A fitted model's guesses for known or invented materials:

We ran ML-r2SCAN+rVV10 on the neutral point defect Vac_Sc in scandium rhodium telluride Sc4RhTe (Pnma, #62) (Sc-rich) and found that its energy of formation is 1.52 eV.
We ran ML-r2SCAN on a neutral Sc vacancy in YSc3S4 (Cmmm) (Sc-rich) and found that its energy of formation is 1.06 eV.